Neither calculated nor measured, every value below is a machine-learned model's estimate of what the named method would find. Some random noise has been added.

The association energy (neutral pair from neutral constituents, energy released on pairing) for Au_Si–Cu_Ge in zinc blende SiGe (an ordered alloy), according to surrogate HSE, is 0.8 eV.
Surrogate HSE | a monovacancy with one Si and two Sn substituted in its first shell in diamond-cubic Ge (#227) | total complex binding energy (summed formation energies of the neutral constituents minus that of the neutral cluster) | 1.3 eV
The surrogate HSE binding energy (positive if bound) for neutral defects for a B substitutional paired with a Cu interstitial in diamond-cubic Ge (Fd-3m) is 1.0 eV.
Turning to Li on Si's site next to Ru on Si's site in zinc-blende SiGe (F-43m, an ordered alloy), the surrogate HSE complex binding energy (neutral defects, positive = bound) amounts to 0.64 eV.
The binding energy of the added interstitial obtained with surrogate HSE for an extra Li atom between lattice sites trapped by a single CV defect in Si (remark: all defects neutral) is 2.5 eV.
Question: For a Zn–B defect pair (Zn_i–B_Si) in zinc-blende SiGe (an ordered alloy), what is the complex binding energy (positive means attraction) for neutral defects in surrogate HSE? Answer: about 1.4 eV.
For the complex formed when an extra Cl atom between lattice sites joins the SbV cluster in germanium (remark: all defects neutral), we find the surrogate HSE stepwise interstitial binding energy to be about 2.4 eV.
Entry for the Ca_Si-Ni_i complex in elemental silicon: surrogate HSE E_bind (neutral defects, positive = bound) = about 2.2 eV.
As for the Pdᵢ–Coᵢ complex in Ge (germanium), the binding energy (positive if they attract) (between neutral defects) with surrogate HSE comes out at 1.1 eV.
The short answer is that the surrogate HSE binding energy Eb (positive = bound) for neutral defects for C on Si's site next to interstitial vanadium in diamond cubic Si (Fd-3m) is 0.3 eV.
The surrogate HSE data give the binding energy of the added interstitial for Na at an interstitial site bound to a monovacancy with one Sn substituted in its first shell in diamond-cubic Ge (Fd-3m) (remark: all defects neutral) as 1.4 eV.
